ML-r2SCAN meta-GGA gives Sr$_4$Ag$_3$In [#25] a predicted band gap of 0.00 eV.

ML-r2SCAN meta-GGA predicts that the (102) surface of YbMo2Si2C [P4/mmm] has a work function of 4.10 eV.

ML-r2SCAN meta-GGA gives a neutral Va$_\text{Mg}$ center in MgCo$_2$B$_2$ [#139] (Mg-rich conditions) a formation energy of 2.60 eV.

ML-r2SCAN meta-GGA gives a-SiO$_2$/(Al,Tm)O$_x$/a-HfO$_2$ (Al:Tm = 50:50 in the interlayer) (remark: a learned potential made the glass; this method failed a lab check; the HfO2 is largely crystalline) a threshold shift of -0.090 V.

ML-r2SCAN+U on a learned potential's paths gives cadmium vacancy hopping in cadmium manganite [#14] (ion charge: 2, path: the easiest) a migration barrier of 0.93 eV.

ML-r2SCAN meta-GGA predicts that CeZr$_7$O$_{16}$ [#2] has a hole mass of 3.3 m_e.

ML-r2SCAN+rVV10 gives ruthenium (0001) on top of rock salt-type potassium chloride (001) (remark: this method failed a lab check) a work of separation of 0.47 J/m².

ML-r2SCAN meta-GGA predicts that the (11-23) surface of Ta3CN [R-3] has a work function of 4.05 eV.

ML-r2SCAN+U gives a neutral Si vacancy in MgMnSiO5 [P-4] (Si-rich) a formation energy of 12.30 eV.

ML-r2SCAN meta-GGA predicts that K3Mg2Ni2H9 [Cmcm] has an electronic permittivity of 4.61.

ML-r2SCAN+rVV10 gives lead (001) on top of orthorhombic perovskite-type lanthanum gallate (010) (remark: this method failed a lab check) a work of separation of 1.33 J/m².

ML-HSE06 hybrid DFT gives LuHf$_2$SiCN$_7$ [#41] a predicted band gap of 3.26 eV.

ML-HSE06 + spin-orbit coupling gives an InAlAs (In content 62.5%)/GaAsSb (Sb content 68.75%) heterostructure, coherently strained to (110)-oriented InP (remark: this method failed a lab check) an electron barrier from the first layer into the second of 0.25 eV.

ML-r2SCAN+rVV10 with HSE06 band edges predicts that single-layer bismuth oxybromide contacted by nickel (111) (remark: this method failed a lab check) has an electron barrier of -0.49 eV.

ML-r2SCAN meta-GGA predicts that KCdZrF7 [Cmcm] has a predicted band gap of 6.10 eV.

ML-HSE06 + spin-orbit coupling gives a GaAsP (P content 25%)/Zn$_{0.875}$Cd$_{0.125}$S$_{0.5}$Se$_{0.375}$Te$_{0.125}$ heterostructure, coherently strained to (001)-oriented GaAs (remark: this method failed a lab check) a hole barrier from the first layer into the second of 0.76 eV.

ML-r2SCAN with HSE06 band edges predicts that hafnium disilicide/zinc oxide (10-10) (remark: this method failed a lab check) has an electron barrier of -0.37 eV.

ML-r2SCAN meta-GGA gives a film of HfSn on a-HfO$_2$ (remark: a learned potential made the glass) a unrelaxed work of separation of 1.85 J/m².

ML-HSE06 + spin-orbit coupling gives an Al$_{0.125}$Ga$_{0.875}$As$_{0.125}$P$_{0.875}$/In$_{0.625}$Ga$_{0.375}$As$_{0.625}$Sb$_{0.375}$ heterostructure, coherently strained to (001)-oriented In$_{0.035}$Al$_{0.965}$As (remark: this method failed a lab check) a hole barrier from the first layer into the second of -0.99 eV.

ML-r2SCAN+rVV10 gives amorphous Sn50Zn33Hf13Si4 oxide (remark: a learned potential made the glass) a Young's modulus of 120 GPa.

ML-r2SCAN meta-GGA gives the CsAg$_7$Al$_7$MoF$_{32}$(001) surface [#1] a surface energy of 0.36 J/m².

ML-r2SCAN+rVV10 predicts that diyttrium carbide (0001) [R-3m] on top of RbYS$_2$ (10-14) [R-3m] (remark: this method failed a lab check) has a work of separation of 0.90 J/m².

ML-r2SCAN meta-GGA predicts that the TaFe$_2$(210) surface [#227] has a work function of 4.24 eV.

ML-r2SCAN meta-GGA predicts that amorphous Ti$_{0.64}$W$_{0.33}$B$_{0.03}$ alloy (remark: a learned potential made the glass) has a density of 9.23 g/cm³.